Q: What does ML-DFT-r2SCAN give for Ag8In2Al in C2/m?
A: The unscreened plasma energy of free electrons is 7.33 eV.

Task: estimate the ML-DFT-r2SCAN result for Ag6ZnO8 in Fm-3m.
Answer: absorption of a small sphere in water (400 to 700 nm) 16.0 μm²/μm³

Q: What does ML-DFT-r2SCAN give for Sr2Zn15Sn2 in R-3m?
A: The interband ε2 (0.75 eV) is 88.

Q: What does ML-DFT-r2SCAN give for Dy2TaSe4 in C2/m?
A: The hydrostatic bulk modulus is 66 GPa.